A fitted model's guesses (not simulated directly)

- cubic RbCl (100)/hexagonal GaN (0001)B, coincidence cell 2: ML-r2SCAN+rVV10 (remark: this method failed a lab check) work of separation 0.7 J/m²
- M'-GdTaO4 (001)/triclinic HfZrO4 (001) [baddeleyite (001)]: ML-r2SCAN+rVV10 (remark: this method failed a lab check) work of separation 2.9 J/m²